Machine-learning estimates, not calculations

ML-estimated r2SCAN+rVV10 run on cubic ZnGa2O4 (111)/hexagonal MoTe2 (0001) interface finished: work of separation = 0.63 J/m^2
ML-estimated r2SCAN+rVV10 run on film of La (001) on TaB (111) (remark: this method has passed no lab check, and failed one on pairs that react) finished: work of separation = 2.97 J/m^2
ML-estimated r2SCAN+rVV10 run on 3C-Ag (111)/orthorhombic CaTi2O4 (001) interface finished: work of separation = 1.48 J/m^2
ML-estimated r2SCAN+rVV10 run on cubic TiRu (111)/trigonal Ag2BaS2 (0001) interface (remark: this method failed a lab check: work of separation) finished: work of separation = 2.65 J/m^2
ML-estimated r2SCAN+rVV10 run on orthorhombic Zr3AlN (001)/cubic V3Ge (111) interface finished: work of separation = 3.9 J/m^2
ML-estimated r2SCAN+rVV10 run on cubic SrPd2 (100)/orthorhombic Ir2Si (001) interface finished: work of separation = 2.79 J/m^2
ML-estimated r2SCAN+rVV10 run on tetragonal FePd (001)/tetragonal YSi2 (103) interface finished: work of separation = 4.09 J/m^2
ML-estimated r2SCAN+rVV10 run on K(110) on SrMoO4(001) (scheelite structure) (remark: this method failed a lab check: a work of adhesion's change between two substrates) finished: work of separation = 0.52 J/m^2
ML-estimated r2SCAN+rVV10 run on tetragonal Hf3Te2 (001)/cubic ZnTe (100) interface (remark: this method failed a lab check: work of separation) finished: work of separation = 0.28 J/m^2
ML-estimated r2SCAN+rVV10 run on I-42d CdSiAs2(110) on Fm-3m Li2Te(111) finished: work of separation = 0.31 J/m^2
ML-estimated r2SCAN+rVV10 run on R-3 BaSnF6(10-10) on Pnna GeAsSe(001) finished: work of separation = 0.23 J/m^2
ML-estimated r2SCAN+rVV10 run on orthorhombic Na2PtO2 (001)/orthorhombic BaSiN2 (010) interface finished: work of separation = 1.04 J/m^2
ML-estimated r2SCAN+rVV10 run on defect chalcopyrite ZnAl2Te4 (100)/orthorhombic Ba2In2O5 (100) interface finished: work of separation = 1.54 J/m^2
ML-estimated r2SCAN+rVV10 run on Pm-3n Nb3Ge(100) on R-3m RbSmSe2(0001) (remark: this method failed a lab check: work of separation) finished: work of separation = 0.43 J/m^2
ML-estimated r2SCAN+rVV10 run on orthorhombic BiTi8O7 (010)/orthorhombic FeB (110) interface finished: work of separation = 2.4 J/m^2
ML-estimated r2SCAN+rVV10 run on Cu(111) on Al2SiO5(001) (andalusite structure) (remark: this method failed a lab check: a work of adhesion's change between two substrates) finished: work of separation = 0.79 J/m^2
ML-estimated r2SCAN+rVV10 run on I4/mmm TiGa3(101) on P63/mmc Mo2GaC(0001) finished: work of separation = 4.16 J/m^2
ML-estimated r2SCAN+rVV10 run on rutile-type RuO2 (101)/hexagonal Hf (0001) interface finished: work of separation = 6.02 J/m^2
ML-estimated r2SCAN+rVV10 run on tetragonal Pd4Se (100)/rhombohedral Al4C3 (0001) interface (remark: this method failed a lab check: work of separation) finished: work of separation = 2.3 J/m^2
ML-estimated r2SCAN+rVV10 run on I41/amd Mo2N(101) on Pm-3m ScPt(110) finished: work of separation = 3.47 J/m^2
ML-estimated r2SCAN+rVV10 run on α-Ti2Se (010)/face-centered cubic Rh (111) interface finished: work of separation = 4.39 J/m^2
ML-estimated r2SCAN+rVV10 run on P63/mmc RhTe(10-10) on P63/mmc Nd(0001) finished: work of separation = 2.51 J/m^2
ML-estimated r2SCAN+rVV10 run on film of Ca (111) on NaF (001) (remark: this method failed a lab check: a work of adhesion's change between two substrates) finished: work of separation = 0.36 J/m^2
ML-estimated r2SCAN+rVV10 run on CsCl-type HoRh (110)/cubic Ca (111) interface finished: work of separation = 1.67 J/m^2
ML-estimated r2SCAN+rVV10 run on P4/nmm SnO(001) on R-3m RbTmS2(10-11) finished: work of separation = 0.3 J/m^2
ML-estimated r2SCAN+rVV10 run on orthorhombic Ag3Sn (001)/orthorhombic SrSi6N8 (110) interface (remark: this method failed a lab check: work of separation) finished: work of separation = 1.72 J/m^2
ML-estimated r2SCAN+rVV10 run on body-centered cubic K (110)/C49 ZrSi2 (001) interface finished: work of separation = 0.83 J/m^2
ML-estimated r2SCAN+rVV10 run on hexagonal Mg (0001)/cubic LaCd (100) interface finished: work of separation = 1.43 J/m^2
ML-estimated r2SCAN+rVV10 run on hexagonal Dy (0001)/chalcopyrite CaGeN2 (110) interface (remark: this method failed a lab check: work of separation) finished: work of separation = 2.49 J/m^2
ML-estimated r2SCAN+rVV10 run on tetragonal CoSn2 (101)/Mn5Si3-type Y5Si3 (10-10) interface finished: work of separation = 2.42 J/m^2
ML-estimated r2SCAN+rVV10 run on AlB2-type YbSi2 (10-11)/rhombohedral Ba3As2O8 (01-12) interface (remark: this method failed a lab check: work of separation) finished: work of separation = 0.9 J/m^2
ML-estimated r2SCAN+rVV10 run on oP10-CrB4 (001)/cubic YH2 (111) interface finished: work of separation = 2.42 J/m^2